Every entry in this file is a machine-learned estimate of what the listed functional would return, not a calculated or measured result. Some random noise has been added.

The predicted binding energy (positive if they attract) (between neutral defects) for the C–Mg complex (C_Si–Mg_Si) in zincblende SiGe (chemically ordered alloy), using estimated DFT-HSE06, is 0.2 eV.
Based on estimated DFT-HSE06, the incremental interstitial binding energy for the molybdenum interstitial attached to the Mg4V cluster in α-Ge (remark: all defects neutral) is estimated at 1.96 eV.
For reference, the estimated DFT-HSE06 binding energy E_b (energy cost of separating the pair) for neutral pair from neutral constituents for the Ca_Ge-As_Ge complex in zinc-blende Si0.5Ge0.5 (alloy in an ordered configuration) is 1.3 eV.
If you need the interstitial binding energy (relative to the existing neutral cluster and a distant neutral interstitial, positive if bound) for the defect in diamond-cubic Ge (Fd-3m) made by adding the boron interstitial to a vacancy with three Sb on neighbouring lattice sites, estimated DFT-HSE06 gives about 3.46 eV.
The entry for the complex formed by a Pt substitutional and an interstitial B atom in germanium records the estimated DFT-HSE06 complex binding energy (isolated defects minus complex) for neutral defects as 1.8 eV.
Within estimated DFT-HSE06, the total binding energy (fully separated minus clustered, neutral charge states throughout) for a single AlB2V defect in diamond cubic silicon comes to 2.33 eV.
Turning to the tantalum interstitial trapped by a dopant-vacancy complex of composition S3V in diamond cubic silicon, the estimated DFT-HSE06 capture energy (drop in energy on adding one neutral interstitial to the neutral cluster) amounts to 1.7 eV.
If you need the total neutral-cluster binding energy for a vacancy decorated with one Ga and two Sb on adjacent substitutional sites in Si, estimated DFT-HSE06 gives 5.0 eV.
Estimated DFT-HSE06 binding energy of the complex (energy cost of separating the pair) for neutral defects for Ag on Si's site next to interstitial Ni in zinc-blende SiGe (F-43m, an ordered alloy): about 1.62 eV.
The short answer is that the estimated DFT-HSE06 pairing energy (> 0 is attractive) for neutral pair from neutral constituents for the complex formed by Au substituting for Ge and O in an interstitial position in zinc-blende SiGe (F$\bar{4}$3m, #216, long-range-ordered alloy) is 0.2 eV.
Estimated DFT-HSE06 puts the total binding energy (neutral cluster relative to all its separate neutral parts, positive if bound) for the GaC3V complex in Si-I at about 3.0 eV.
At the estimated DFT-HSE06 level, the trapping energy (energy released when the neutral cluster binds one more neutral interstitial) for the C_i defect attached to the vacancy-dopant cluster TeV in diamond cubic elemental silicon is 4.3 eV.
With estimated DFT-HSE06, the binding energy (positive if they attract) (between neutral defects) for a pair made of Hf at an interstitial site and H on the Ge site in zinc-blende Si0.5Ge0.5 (ordered alloy structure) is about 2.7 eV.
The predicted stepwise interstitial binding energy for the defect in diamond cubic Si (Fd-3m) made by adding the zirconium interstitial to a vacancy decorated with three Al on adjacent substitutional sites (remark: all defects neutral), using estimated DFT-HSE06, is 1.9 eV.
Estimated DFT-HSE06 | the Li_Ge–S_Ge pair in diamond-cubic Ge | pairing energy for neutral defects (energy released on pairing) | 2.6 eV
